Machine-learning estimates, not calculations

Compound & Theory & Remark & Work of separation W$_{sep}$ [J/m²] \\
\hline
TiSi$_2$(021) (Cmcm) on a RbI(110) substrate & ML-r2SCAN+rVV10 & this method failed a lab check: work of separation & 0.4 \\